- Rb₃CeP₂S₈ (P2₁): ML-r2SCAN+rVV10 shear modulus G 10.3 GPa
- Fm-3m NaF(100) on Cmcm BaZnOS(010): ML-r2SCAN+rVV10 (remark: this method failed a lab check) W_sep 0.30 J/m2
- Zr2Mn4Ge2W2C3 (P-1): ML-r2SCAN estimated VBM–CBM gap 0.00 eV
- CsH₆Pb₂C₉Br₆ (Cc): ML-r2SCAN+rVV10 hole effective mass 1.49 mₑ
- Ta₃O₅ (P2/c), point defect V_Ta×, under tantalum-rich conditions: ML-r2SCAN+U E_form 1.88 eV
- LaRh(010) on TiS₂(0001): ML-r2SCAN+rVV10 (remark: this method failed a lab check) W_sep 1.88 J/m2
- Cu2MgSiTe3Se (Cm), Te vacancy: ML-DD-RSH-CAM (remark: further charges may be stable) trap level Et − Ev (0/+) 0.47 eV
- ZrMo₂–Si(111) interface, with B segregation: ML-r2SCAN with HSE06 band edges (remark: this method failed a lab check) n-type barrier height 0.36 eV